Surrogate-model predictions

We ran estimated r2SCAN+rVV10 on the PtTe2(0001)/ZrTe3(001) interface and found that its work of separation is 0.3 J/m².
When the SnO2(100)/Y6WO12(01-12) interface is calculated with estimated r2SCAN+rVV10, the work of separation is 1.3 J/m².
When the IrO2(100)/NdHg(110) interface is calculated with estimated r2SCAN+rVV10, the work of separation is 4.3 J/m².
When the TaN(10-11) [P-62m]/Ag(100) interface is calculated with estimated r2SCAN+rVV10, the work of separation is 2 J/m².